Machine-learning estimates, not calculations

I4/mmm Mn2Au(103) on R-3m RbDyO2(10-11) was studied in surrogate r²SCAN+rVV10 (remark: this method failed a lab check: work of separation), where its work of separation equals 1.11 J/m².
cubic CoSi(110) on cubic BaF2(110) was studied in surrogate r²SCAN+rVV10 (remark: this method failed a lab check: work of separation), where its work of separation equals 0.81 J/m².
Within surrogate r²SCAN+rVV10, rhombohedral MgTiO3(01-12) on monoclinic GdTaO4(001) is found to have a work of separation of 2.47 J/m².
orthorhombic Cu3Sn(001) on tetragonal TiAl(110) was studied in surrogate r²SCAN+rVV10, where its work of separation equals 2.59 J/m².
Within surrogate r²SCAN+rVV10, cubic MgPd(110) on rhombohedral Bi(01-15) is found to have a work of separation of 1.25 J/m².
cubic PrMg(110) on hexagonal Mg(0001) was studied in surrogate r²SCAN+rVV10, where its work of separation equals 1.5 J/m².
hexagonal WC(10-10) on orthorhombic LaRh(001) was studied in surrogate r²SCAN+rVV10, where its work of separation equals 3.37 J/m².
cubic Ta(100) on orthorhombic SrZrO3(001) was studied in surrogate r²SCAN+rVV10 (remark: this method failed a lab check: work of separation), where its work of separation equals 2.42 J/m².
R-3m As(0001) on Pnnm CuSe2(101) was studied in surrogate r²SCAN+rVV10, where its work of separation equals 0.36 J/m².
cubic Cu(110) on trigonal AlPO4(10-10) was studied in surrogate r²SCAN+rVV10 (remark: this method failed a lab check: work of separation), where its work of separation equals 0.65 J/m².
Within surrogate r²SCAN+rVV10, Cu(111) on CaCO3(10−14) (calcite structure) (remark: this method failed a lab check: a work of adhesion's change between two substrates) is found to have a work of separation of 0.63 J/m².
cubic YP(100) on orthorhombic PtGe2(010) was studied in surrogate r²SCAN+rVV10, where its work of separation equals 1.34 J/m².
hexagonal YSi2(10-11) on cubic Rh(100) was studied in surrogate r²SCAN+rVV10, where its work of separation equals 4.59 J/m².
monoclinic Bi2Ti4O11(100) on tetragonal SnO(001) was studied in surrogate r²SCAN+rVV10, where its work of separation equals 0.22 J/m².
tetragonal AlGaAs2(112) [zincblende (110)] on orthorhombic NiFe2O4(100) [spinel (110)] was studied in surrogate r²SCAN+rVV10, where its work of separation equals 1.71 J/m².
Within surrogate r²SCAN+rVV10, hexagonal Co(0001) on tetragonal TiAl(101) is found to have a work of separation of 4.41 J/m².
Within surrogate r²SCAN+rVV10, hexagonal TaSi2(10-11) on cubic Co2FeAl(111) is found to have a work of separation of 4.88 J/m².
Within surrogate r²SCAN+rVV10, tetragonal WB(001) on cubic Cu15Si4(100) is found to have a work of separation of 3.62 J/m².
Within surrogate r²SCAN+rVV10, cubic Rh(100) on cubic ZnAl2O4(100) (remark: this method failed a lab check: work of separation) is found to have a work of separation of 1.83 J/m².
cubic AcH2(110) on cubic BaMoO3(100) was studied in surrogate r²SCAN+rVV10, where its work of separation equals 2.54 J/m².
cubic Cs2PbCl6(100) on orthorhombic GeAsSe(001) was studied in surrogate r²SCAN+rVV10, where its work of separation equals 0.14 J/m².
Within surrogate r²SCAN+rVV10, P63/mmc Tc(10-10) on Fm-3m LaS(100) is found to have a work of separation of 2.09 J/m².
Within surrogate r²SCAN+rVV10, cubic LaS(100) on cubic SrMg(100) is found to have a work of separation of 1.17 J/m².
tetragonal Mo2B(211) on tetragonal TiGa3(101) was studied in surrogate r²SCAN+rVV10, where its work of separation equals 3.89 J/m².
tetragonal IrO2(110) on hexagonal HfB2(0001) was studied in surrogate r²SCAN+rVV10, where its work of separation equals 5.75 J/m².
trigonal PdTe2(0001) on hexagonal MoS2(0001) was studied in surrogate r²SCAN+rVV10 (remark: this method failed a lab check: work of separation), where its work of separation equals 0.32 J/m².
Within surrogate r²SCAN+rVV10, tetragonal PbTiO3(100) on TiO2(101) (I4_1/amd) is found to have a work of separation of 0.99 J/m².
P63/mmc Be(10-11) on Im-3m Mo(110) was studied in surrogate r²SCAN+rVV10, where its work of separation equals 4.67 J/m².
orthorhombic Zr2Se(100) on trigonal Ni2In3(0001) was studied in surrogate r²SCAN+rVV10, where its work of separation equals 1.38 J/m².
Within surrogate r²SCAN+rVV10, R-3m RbSmO2(10-11) on I4/mmm Sr4As2O(001) is found to have a work of separation of 0.33 J/m².
Within surrogate r²SCAN+rVV10, hexagonal LiPd(10-10) on trigonal Co2AlSi2(0001) is found to have a work of separation of 3.35 J/m².
Within surrogate r²SCAN+rVV10, cubic SrMg(100) on tetragonal MgSiAs2(101) (remark: this method failed a lab check: work of separation) is found to have a work of separation of 1.68 J/m².